Rough figures, taken from calculations and perturbed at random

1. corundum (Al2O3), C substituting for O and the Mg-on-Al substitution side by side: approximate HSE06 binding energy associated with C_O(+1) + Mg_Al(-1) → C_O–Mg_Al(0) 0.56 eV
2. monoclinic HfO2, La on Hf's site next to interstitial H: approximate HSE06 (remark: the host may rearrange around La_Hf–H_i(+2); the host may rearrange around La_Hf(+1)) binding energy of the pair in charge state +2 -0.09 eV
3. 4H-SiC, one F atom in an interstitial position next to one As atom in place of a host Si atom: approximate HSE06 binding energy (Fermi level at the conduction band's bottom) 0.63 eV
4. wurtzite GaN, Be on Ga's site next to Sn on Ga's site: approximate HSE06 Fermi-level-dependent binding energy at the conduction band's bottom 0.24 eV
5. β-Ga2O3 (C2/m), complex of an In atom occupying a Ga site and substitutional Li on the Ga sublattice: approximate HSE06 binding energy of the neutral pair 0.26 eV
6. wurtzite AlN, Be_Al-Be_Al complex: approximate HSE06 (remark: the host may rearrange around Be_Al–Be_Al(+1)) reaction energy gain for Be_Al(0) + Be_Al(0) + h⁺ → Be_Al–Be_Al(+1) 0.58 eV
7. diamond cubic Si (Fd-3m), As_Si-Sb_Si complex: approximate HSE06 binding energy of the complex formed via As_Si(+1) + Sb_Si(+1) + e⁻ → As_Si–Sb_Si(+1) -0.6 eV